Rough figures, taken from calculations and perturbed at random

1. monoclinic HfO₂ [P2₁/c, No. 14], Ca–Lu complex (CaHf–LuHf): approximate HSE (remark: the host may rearrange around Ca_Hf–Lu_Hf(+2); the host may rearrange around Ca_Hf(0)) pair binding energy ((Ca(Hf)-Lu(Hf))⁺² from Ca(Hf)⁰ + Lu(Hf)⁺¹ + h⁺, energy released on pairing) 1.06 eV